Neural-network predictions for known or invented materials (not simulated directly):

Calculations on monoclinic HgZn$_3$Te$_4$ in No. 5 with an ML model of an optimally tuned hybrid with spin-orbit coupling yield an estimated bandgap energy of 1.7 eV.
With ML-HSE06, we obtain for orthorhombic Ba$_2$YbCu$_2$GaO$_7$ in No. 46 an estimated bandgap energy of 3.1 eV.
With ML-HSE06, we obtain for triclinic HfNiMoS$_4$ in No. 1 an estimated bandgap energy of 0.9 eV.
Calculations on trigonal Ta$_6$InSnS$_{12}$ in No. 156 with ML-HSE06 yield an estimated bandgap energy of 0.0 eV.
Calculations on V2WSe2S14 in C2/c with an ML model of an optimally tuned hybrid with spin-orbit coupling yield an estimated bandgap energy of 2.3 eV.
Calculations on monoclinic InTeF in No. 12 with ML-HSE06 yield an estimated bandgap energy of 1.9 eV.
Calculations on monoclinic Ba$_2$Sr$_4$V$_6$O$_{21}$ in No. 13 with ML-HSE06 yield an estimated bandgap energy of 5.0 eV.
With ML-HSE06+D3, we obtain for trigonal InAlS$_2$ in No. 156 an estimated bandgap energy of 1.6 eV.
Calculations on monoclinic Mn$_3$O$_4$F$_2$ in No. 14 with ML-HSE06 yield an estimated bandgap energy of 1.4 eV.
With ML-G0W0 with spin-orbit coupling, we obtain for monoclinic MgNi$_7$S$_{16}$ in No. 6 an estimated bandgap energy of 0.9 eV.
Calculations on orthorhombic Cs$_2$N$_3$O$_3$ in No. 71 with ML-DD-RSH-CAM with spin-orbit coupling yield an estimated bandgap energy of 4.7 eV.
With ML-HSE06, we obtain for CaSiN2 in I-42d an estimated bandgap energy of 5.0 eV.
Calculations on tetragonal TlSn$_2$I$_5$ in No. 140 with ML-HSE06 yield an estimated bandgap energy of 2.3 eV.
Calculations on monoclinic LiP$_3$ in No. 12 with ML-HSE06 yield an estimated bandgap energy of 1.4 eV.
Calculations on hexagonal Li$_2$CoN in No. 191 with ML-HSE06 yield an estimated bandgap energy of 0.6 eV.
With ML-HSE06, we obtain for trigonal NiPtBO$_6$ in No. 163 an estimated bandgap energy of 0.0 eV.